Approximate values from a learned model (not calculations):

amorphous Ni66B18Ta16 | ML-r2SCAN meta-GGA (remark: a learned potential made the glass) | energy of formation from the elements -0.18 eV/atom
amorphous Se48S33Ge19 | ML-r2SCAN+rVV10 (remark: a learned potential made the glass) | energy of formation from the elements -0.09 eV/atom
amorphous Ta53Mg41Al6 oxide | ML-r2SCAN+rVV10 (remark: a learned potential made the glass) | energy of formation from the elements -3.05 eV/atom
amorphous Ni51Ir27B22 | ML-r2SCAN meta-GGA (remark: a learned potential made the glass) | energy of formation from the elements -0.03 eV/atom
amorphous Si0.57C0.1H0.33 (density 2.000 g/cm³) | ML-r2SCAN+rVV10 (remark: a learned potential made the glass) | energy of formation from the elements 0.17 eV/atom
amorphous W44Si29H27 (density 2.679 g/cm³) | ML-r2SCAN+rVV10 (remark: a learned potential made the glass) | energy of formation from the elements 0.34 eV/atom
amorphous Te40Ge39Sb21 | ML-r2SCAN+rVV10 (remark: a learned potential made the glass) | energy of formation from the elements 0.09 eV/atom
amorphous Te91As9 | ML-r2SCAN+rVV10 (remark: a learned potential made the glass) | energy of formation from the elements 0.14 eV/atom
amorphous Al72Hf25C3 oxide | ML-r2SCAN+rVV10 (remark: a learned potential made the glass) | energy of formation from the elements -3.34 eV/atom
amorphous Hf0.82P0.18O1.71N0.26 | ML-r2SCAN+rVV10 (remark: a learned potential made the glass) | energy of formation from the elements -3.24 eV/atom
amorphous As56Se41La3 | ML-r2SCAN+rVV10 (remark: a learned potential made the glass) | energy of formation from the elements -0.05 eV/atom
amorphous WO3-doped Ga2O3 (5.8 mol% WO3) | ML-r2SCAN+rVV10 (remark: a learned potential made the glass) | energy of formation from the elements -2.01 eV/atom